Estimates for ideal, clean interfaces

a Na2S(110)/CdTe(100) junction was studied in ML-r2SCAN+rVV10, where its ideal work of separation (W_sep) equals 0.57 J m-2. Within ML-r2SCAN+rVV10, the Bi(0001)/TiSi-terminated Ti5Si3(10−11) interface (remark: this method has passed no lab check, and failed one on pairs that react) is found to have a separation work of 1.31 J m-2. Within ML-r2SCAN+rVV10, a Tm(0001)/TiO2(101) (I41/amd) junction (remark: this method failed a lab check: work of separation) is found to have an ideal work of separation (W_sep) of 3.07 J m-2. a Co2MnGe(110)/Sn(100) junction was studied in ML-r2SCAN+rVV10, where its ideal work of separation (W_sep) equals 2.26 J m-2. a Mo3B2(201)/cubic SrZrO3(100) junction was studied in ML-r2SCAN+rVV10 (remark: this method failed a lab check: work of separation), where its ideal work of separation (W_sep) equals 1.58 J m-2. a LaOS(110)/La2O2S(0001) junction was studied in ML-r2SCAN+rVV10, where its ideal work of separation (W_sep) equals 0.78 J m-2. Pm-3n Cr3Si(110) on Fddd RuAl2(111) was studied in ML-r2SCAN+rVV10 (remark: this method failed a lab check: work of separation), where its ideal work of separation (W_sep) equals 4.42 J m-2. Within ML-r2SCAN+rVV10, a TiSi2(010) (Cmcm)/V3Si(100) junction is found to have an ideal work of separation (W_sep) of 3.9 J m-2. Within ML-r2SCAN+rVV10, Pnnm CrB4(101) on Pnma PtGe(001) is found to have an ideal work of separation (W_sep) of 2.37 J m-2. Within ML-r2SCAN+rVV10, an InTe(100)/Ta3Al2C(100) junction is found to have an ideal work of separation (W_sep) of 1.94 J m-2. Ima2 Sr2In2O5(100) on Fd-3m CoCr2O4(100) was studied in ML-r2SCAN+rVV10, where its ideal work of separation (W_sep) equals 3.61 J m-2. a Ru5Si3(010)/AlInN2(100) [wurtzite (11-20)] junction was studied in ML-r2SCAN+rVV10 (remark: this method failed a lab check: work of separation), where its ideal work of separation (W_sep) equals 2.73 J m-2. the Bi(0001)/rutile-structured GeO2(101) interface was studied in ML-r2SCAN+rVV10 (remark: this method failed a lab check: a work of adhesion's change between two substrates), where its separation work equals 0.48 J m-2. Within ML-r2SCAN+rVV10, the Li(110)/LaInO3(010) interface (remark: this method failed a lab check: a work of adhesion's change between two substrates) is found to have a separation work of 3.37 J m-2. Within ML-r2SCAN+rVV10, a TaIr3(100)/BiSe2(100) junction (remark: this method failed a lab check: work of separation) is found to have an ideal work of separation (W_sep) of 3.21 J m-2. Within ML-r2SCAN+rVV10, a Mo2C(101)/1T'-MoTe2(001) junction is found to have an ideal work of separation (W_sep) of 1.92 J m-2.